Surrogate-model predictions

According to estimated HSE06 hybrid DFT, interstitial C next to interstitial Na in diamond cubic Si in Fd-3m has a binding energy (positive if they attract) (C_i(-1) + Na_i(+1) + e⁻ → C_i–Na_i(-1)) of 1.12 eV. At the surrogate HSE06 hybrid DFT level, S on O's site next to interstitial Na in monoclinic HfO2 in P21/c (remark: shallow levels aren't counted) shows a transition level above valence band (+3/+1) of 1.84 eV. At the ML-predicted r2SCAN meta-GGA level, Cr migration by the vacancy mechanism in SiC in P63mc (4H, on C's site, paired with a vacancy of C, charge -2) shows a migration barrier of 4.15 eV. At the ML-predicted r2SCAN meta-GGA level, interstitial tungsten diffusion in zirconia in P2$_{1}$/c (monoclinic, +4 charge state) shows a migration barrier of 2.51 eV. At the ML-HSE06 hybrid DFT level, the hydrogen–beryllium complex (H$_{i}$–Be$_{Ga}$) in α-gallium nitride shows a binding energy (positive if they attract) (Fermi level at the conduction band's bottom) of 0.91 eV. According to ML-predicted HSE06 hybrid DFT, the sulfur–iron complex (SO–FeAl) in alpha-alumina in R$\bar{3}$c (remark: shallow levels aren't counted) has a transition level above valence band (+2/+1) of 1.52 eV.